Estimates, from a fitted model

# ML-estimated electron work function [eV]; ML-estimated Young modulus [GPa]; ML-estimated heat conductivity [W/(m K)]; ML-estimated shear modulus [gigapascals]; ML-estimated volume per atom V₀ [Å³]
ZrAl0.6825C0.2275, 3.77, 180, 15.0, 74, 18.4
BiTeO, 4.45, 52, 3.07, 20, 23
Si0.48Ge0.52, 4.87, 140, 101, 60, 21
RbHgC3S3P3, 4.66, 20, 1.49, 7.7, 23
Zn0.45In1.55C2, 4.24, 130, 9.4, 51, 15.7
Gd0.31Ca0.69B6, 3.10, 260, 16.2, 110, 9.9
Cs2AgBiBr5.44I0.56, 4.98, 23, 0.308, 9, 37
CdIn2Ga2Se6S, 5.20, 47, 1.22, 18, 26